Crystal & Method & Remark & Result \\
\hline
Yb/c-BN(110) stack & ML-r²SCAN with HSE06 band edges & this method failed a lab check & Ec − EF at the interface 2.35 eV \\
MoP(10-11) [P-6m2] on an Ag2ZnSnS4(103) [I-42m] substrate & ML-r²SCAN+rVV10 with HSE06 band edges & this method failed a lab check & Ec − EF at the interface 0.45 eV \\
junction between Al0.375Ga0.625Sb and In0.5625Ga0.4375As0.5Sb0.5, strained to GaSb (110) & ML-HSE06 with spin–orbit coupling & this method failed a lab check & ΔEc (In0.5625Ga0.4375As0.5Sb0.5 relative to Al0.375Ga0.625Sb) -0.88 eV \\
amorphous Sr0.68Si0.27Al0.05O1.29 & an ML model of a learned potential & - & dens. 3.98 g/cm3 \\